Estimates, from a fitted model

For each compound: ML-estimated lattice constant a [Å]; ML-estimated shear modulus [GPa]; ML-estimated formation enthalpy per atom [eV atom⁻¹]; ML-estimated melting point [K]; ML-estimated average atomic volume [Å³]
Nd3Ga2Co13 [P6/mmm]: 4.964 43 -0.21 1500 14.6
Cs4SnI6 [R-3c]: 13.81 5.1 -1.4 800 50
SrKGa [P63/mmc]: 6.37 7.1 -0.24 860 42
Sr10P6SeO24 [P-3]: 9.50 40 -3.2 1700 14.6
PrRu2C2 [I4/mmm]: 3.844 80 -0.32 2100 14.0
DyK2Cl4 [I4/mmm]: 6.301 10 -2.3 890 31
Cs3ZnH5 [I4/mcm]: 8.31 9 -0.32 640 24
Er4MgPd [F-43m]: 13.86 24 -0.41 1200 26